According to ML-r2SCAN+rVV10, a stack of two GaGeTe monolayers (remark: this method failed a lab check) has a work of separation W_sep of 0.251 J/m2. According to ML-r2SCAN+rVV10, a stack of two Ta4Co2PdSe12 monolayers (remark: this method failed a lab check) has a work of separation W_sep of 0.340 J/m2. According to ML-r2SCAN+rVV10, bilayer CaHCl (remark: this method failed a lab check) has a work of separation W_sep of 0.363 J/m2. At the ML-r2SCAN+rVV10 level, a stack of two InGaSe3 monolayers (remark: this method failed a lab check) shows a work of separation W_sep of 0.255 J/m2. At the ML-r2SCAN+rVV10 level, a stack of two VAgP2S6 monolayers (remark: this method failed a lab check) shows a work of separation W_sep of 0.249 J/m2. According to ML-r2SCAN+rVV10, a stack of two V2PdS6 monolayers (remark: this method failed a lab check) has a work of separation W_sep of 0.368 J/m2. According to ML-r2SCAN+rVV10, a stack of two ZnSO3(H2O) monolayers (remark: this method failed a lab check) has a work of separation W_sep of 0.365 J/m2. At the ML-r2SCAN+rVV10 level, bilayer PuCl3 (remark: this method failed a lab check) shows a work of separation W_sep of 0.271 J/m2. According to ML-r2SCAN+rVV10, a stack of two Zn3In2O6 monolayers (remark: this method failed a lab check) has a work of separation W_sep of 0.434 J/m2. At the ML-r2SCAN+rVV10 level, a stack of two NbI3 monolayers (remark: this method failed a lab check) shows a work of separation W_sep of 0.230 J/m2. At the ML-r2SCAN+rVV10 level, a stack of two HfTeSe4 monolayers (remark: this method failed a lab check) shows a work of separation W_sep of 0.276 J/m2. At the ML-r2SCAN+rVV10 level, a stack of two Nb2TeS2 monolayers (remark: this method failed a lab check) shows a work of separation W_sep of 0.373 J/m2. According to ML-r2SCAN+rVV10, bilayer PdTeSe (remark: this method failed a lab check) has a work of separation W_sep of 0.597 J/m2. According to ML-r2SCAN+rVV10, bilayer CrO3 (remark: this method failed a lab check) has a work of separation W_sep of 0.283 J/m2. According to ML-r2SCAN+rVV10, a stack of two SrBi2O4 monolayers (remark: this method failed a lab check) has a work of separation W_sep of 0.353 J/m2. At the ML-r2SCAN+rVV10 level, a stack of two P2O5 monolayers (remark: this method failed a lab check) shows a work of separation W_sep of 0.326 J/m2.